compound & symmetry & case & method & frequency below which heat is carried (50%) [cm-1] \\
\hline
Ti3O3P2 & Cmc21, No. 36 & absolute temperature 300 K & ML-r2SCAN & 69.4 \\